GeRu₂O₆ [P2₁/c], point defect Al_Ge by ML-r2SCAN with HSE06 band edges (remark: further charges may be stable) → (1-/0) level relative to the valence band maximum 0.32 eV